1. MgO12Sr4V3 (#139): ML-r2SCAN+U shifted to the HSE06 gap refractive index at long wavelengths 2.33
2. ordered AlAs0.25P0.75 (#215): ML-r2SCAN+rVV10 shifted to the HSE06 gap refractive index at long wavelengths 2.75
3. AlNa3S3 (#14): ML-r2SCAN shifted to the HSE06 gap refractive index at long wavelengths 1.91
4. Cs2F12FeGaK2Tl2 (#225): ML-r2SCAN shifted to the HSE06 gap + spin-orbit coupling refractive index at long wavelengths 1.573
5. F6InIr (#148): ML-r2SCAN shifted to the HSE06 gap refractive index at long wavelengths 1.65
6. Zn2GeSe3 (Immm): ML-r2SCAN shifted to the HSE06 gap + spin-orbit coupling refractive index at long wavelengths 3.87
7. Nb5O13Rb (#57): ML-r2SCAN shifted to the HSE06 gap refractive index at long wavelengths 2.07
8. rubidium germanium triiodide (#62): ML-r2SCAN+rVV10 shifted to the HSE06 gap refractive index at long wavelengths 2.39
9. BiK3La2Se6 (#12): ML-r2SCAN+rVV10 shifted to the HSE06 gap refractive index at long wavelengths 2.44
10. CoLa2O6Pd (#2): ML-r2SCAN+U shifted to the HSE06 gap refractive index at long wavelengths 2.61
11. Tl3WBr2F6 (C2/m): ML-r2SCAN+U shifted to the HSE06 gap refractive index at long wavelengths 1.93
12. Ca3Ge5MgO14 (#150): ML-r2SCAN shifted to the HSE06 gap refractive index at long wavelengths 1.76